Read every value below as a machine-learned estimate of what the stated method would give, not as a calculation or measurement. Some random noise has been added.

System: the nearest-neighbour configuration of Ba on the Ge sublattice and an interstitial H atom in Ge; functional: ML-HSE06; complex binding energy (sum of the two neutral formation energies minus that of the neutral pair): about 2.2 eV.
ML-HSE06 predicts the pair binding strength (energy by which the neutral pair lies below its separate neutral constituents) for an extra Na atom between lattice sites and a single Fe interstitial side by side in SiGe to be 0.85 eV.
If you need the neutral complex binding energy for the Ag_i defect and a single N atom replacing Si on neighbouring sites in silicon, ML-HSE06 gives 1.2 eV.
The entry for the nearest-neighbour pair of the B_Ge substitutional defect and one Hf atom in an interstitial position in SiGe (F-43m) (remark: all defects neutral) records the ML-HSE06 defect-defect binding energy as 1.38 eV.
Turning to a complex of one vacancy and four Al on adjoining lattice sites in Si (Fd-3m) after capturing the Pt_i defect, the ML-HSE06 neutral-interstitial binding energy amounts to 3.49 eV.
For a defect pair in SiGe with an extra Ag atom between lattice sites next to an interstitial Ag atom, ML-HSE06 gives the binding energy (separated minus paired, all defects neutral) as 0.83 eV.
ML-HSE06 puts the binding energy (energy released when two neutral defects form a neutral pair) for a pair of adjacent defects in SiGe, ordered as zinc blende (the real alloy is random) comprising the Zn interstitial and Zn at a site normally held by Ge at 2.4 eV.
